Approximate values: calculated results with some random noise added.

Note that the approximate DFT-r2SCAN valence band lineup (Ge measured from Si) for the interface of germanium grown on (001) silicon is 0.90 eV.
Modelling the interface between the Si0.5Ge0.5 film and the Si(001) substrate (remark: the alloy is an ordered stand-in) with approximate DFT-r2SCAN, one finds that the valence band lineup (Si0.5Ge0.5 measured from Si) is about 0.38 eV.
The value we adopt for the approximate DFT-r2SCAN valence band lineup (In0.25Ga0.75N measured from GaN) of the interface of In0.25Ga0.75N grown on (0001) GaN is 0.2 eV.
In the approximate DFT-HSE06 description of the interface of Si0.75Ge0.25 on Si(001) (remark: the alloy is an ordered stand-in), the valence band lineup (Si0.75Ge0.25 measured from Si) is about 0.1 eV.
With the approximate DFT-HSE06 functional, the valence band lineup (In0.5Ga0.5As measured from InP) for the interface of In0.5Ga0.5As grown on (001) InP works out to about 0.40 eV.
For the interface of In0.25Ga0.75N grown on (0001) GaN, the approximate DFT-HSE06 valence band lineup (In0.25Ga0.75N measured from GaN) is 0.23 eV.
The value we adopt for the approximate DFT-r2SCAN valence band lineup (In0.5Al0.5P measured from In0.5Ga0.5P) of the interface of In0.5Al0.5P grown on (001) In0.5Ga0.5P is about -0.3 eV.
